Machine-learning estimates, not calculations

{"formula": "SiC", "sg": "P63mc", "case": "interstitially diffusing Ni carrying total charge +1, 4H", "xc": "ML-estimated HSE06", "energy barrier for diffusion (excluding formation) [eV]": 1.65}